# Neural-network predictions (not first-principles results)

We ran ML-r²SCAN on the 6H-SiC(0001)–La3In interface and found that its interface energy per unit area is 1.12 J/m^2.